Estimates for ideal, clean interfaces

ML-r2SCAN+rVV10 gives zirconium silicate (110) deposited on thallium(III) fluoride (010) a work of separation of 1.4 J/m².
ML-r2SCAN+rVV10 gives PtAl (111) deposited on rubidium hexachloroplatinate (111) (remark: this method failed a lab check: work of separation) a work of separation of 0.86 J/m².